Task: estimate the ML-r2SCAN+rVV10 result for the (011) surface of KCu2S3 (P21/c) (from the bulk band edges).
Answer: ionization energy 4.16 eV

Task: estimate the ML-HSE06 result for Ac$_2$N$_2$Se (3 1 $\bar{1}$) (C2/c) (from the bulk band edges).
Answer: ionization energy 3.06 eV

Q: What does ML-r²SCAN give for NpCs$_6$O$_6$ (11$\bar{2}$6) (R$\bar{3}$) (from the bulk band edges)?
A: The ionization energy is 2.13 eV.

Q: What does ML-r²SCAN give for the (100) surface of Bi2ZnZrO6 (P21) (from the bulk band edges)?
A: The ionization energy is 6.11 eV.

Q: What does ML-HSE06 give for the (100) surface of LaFeO3 (Pnma) (from the bulk band edges)?
A: The ionization energy is 6.52 eV.

Task: estimate the ML-r²SCAN result for Ga$_2$N$_3$ (3 1 0) (Cc) (from the bulk band edges).
Answer: ionization energy 5.49 eV

Q: What does ML-HSE06 give for ZnCa$_2$Sb$_2$ (1 1 $\bar{1}$) (P2$_1$/c) (from the bulk band edges)?
A: The ionization energy is 3.68 eV.

Task: estimate the ML-r²SCAN result for the (001) surface of ZrB12H12 (C2/c) (from the bulk band edges).
Answer: ionization energy 4.35 eV

Task: estimate the ML-HSE06 result for Sc$_4$Ga$_2$O$_9$ (11$\bar{2}$3) (P$\bar{3}$c1) (from the bulk band edges).
Answer: ionization energy 7.50 eV

Q: What does ML-HSE06 give for PbO$_2$ (0 1 0) (Pbcn) (from the bulk band edges)?
A: The ionization energy is 8.42 eV.

Q: What does ML-HSE06 give for PtNa$_2$Cl$_6$ (2 1 1) (Fm$\bar{3}$m) (from the bulk band edges)?
A: The ionization energy is 8.28 eV.

Task: estimate the ML-HSE06 result for MoVSiO$_5$ (0 1 0) (C2/c) (from the bulk band edges).
Answer: ionization energy 5.71 eV

Task: estimate the ML-r2SCAN+rVV10 result for AlLiTe$_2$ (0 0 1) (P$\bar{4}$m2) (from the bulk band edges).
Answer: ionization energy 4.19 eV

Task: estimate the ML-r²SCAN result for SrBe$_5$S$_6$ (1 1 $\bar{2}$) (C2/m) (from the bulk band edges).
Answer: ionization energy 5.68 eV

Q: What does ML-HSE06 give for Pa$_3$CsO$_2$N$_4$ (0001) (P$\bar{3}$m1) (from the bulk band edges)?
A: The ionization energy is 1.75 eV.

Task: estimate the ML-HSE06 result for FeCaF$_5$ (0 0 1) (Pnnm) (from the bulk band edges).
Answer: ionization energy 9.86 eV

Q: What does ML-r2SCAN+rVV10 give for Zn$_6$As$_2$Se$_3$ (0 0 1) (I$\bar{4}$m2) (from the bulk band edges)?
A: The ionization energy is 4.82 eV.

Q: What does ML-HSE06 give for BiAgO$_2$ (0001) (R$\bar{3}$m) (from the bulk band edges)?
A: The ionization energy is 4.64 eV.

Q: What does ML-HSE06 give for SnHfSr$_2$O$_6$ (3 1 1) (Fm$\bar{3}$m) (from the bulk band edges)?
A: The ionization energy is 6.21 eV.

Q: What does ML-HSE06 give for cubic ZrZnF$_6$ (1 0 0) (from the bulk band edges)?
A: The ionization energy is 11.42 eV.

Task: estimate the ML-r2SCAN+rVV10 result for InOF (2 1 1) (Pbcm) (from the bulk band edges).
Answer: ionization energy 7.75 eV

Q: What does ML-r²SCAN give for the (100) surface of AgAsS (Pnma) (from the bulk band edges)?
A: The ionization energy is 4.62 eV.

Task: estimate the ML-HSE06 result for double perovskite OsLa$_2$NaO$_6$ (0 1 0) (from the bulk band edges).
Answer: ionization energy 5.65 eV

Q: What does ML-HSE06 give for NH$_4$Rb$_5$Zn$_4$Sn$_5$Se$_{17}$ (1 0 1) (I$\bar{4}$m2) (from the bulk band edges)?
A: The ionization energy is 5.39 eV.

Task: estimate the ML-HSE06 result for Cd$_2$ZnTe$_3$ (1 1 $\bar{1}$) (C2/m) (from the bulk band edges).
Answer: ionization energy 5.70 eV

Q: What does ML-HSE06 give for Ag$_4$Ge$_2$Te$_3$O$_3$ (1 0 0) (Pna2$_1$) (from the bulk band edges)?
A: The ionization energy is 5.55 eV.

Q: What does ML-r²SCAN give for the (010) surface of Hg4Ga2O7 (P21/c) (from the bulk band edges)?
A: The ionization energy is 6.37 eV.

Q: What does ML-r²SCAN give for ZnRb$_2$F$_4$ (0 0 1) (Pnma) (from the bulk band edges)?
A: The ionization energy is 6.62 eV.

Task: estimate the ML-HSE06 result for Rb$_2$YCl$_5$ (1 0 1) (I4/mcm) (from the bulk band edges).
Answer: ionization energy 7.67 eV

Q: What does ML-HSE06 give for SrCl$_2$ (1 0 1) (Pnma) (from the bulk band edges)?
A: The ionization energy is 8.62 eV.

Q: What does ML-HSE06 give for In$_{15}$Te$_4$As$_5$Se$_6$S$_5$ (1 0 $\bar{1}$) (C2/m) (from the bulk band edges)?
A: The ionization energy is 5.73 eV.

Q: What does ML-r2SCAN+rVV10 give for HoLi$_3$F$_6$ (0 1 0) (P2$_1$/c) (from the bulk band edges) (remark: 4f levels left out)?
A: The ionization energy is 9.39 eV.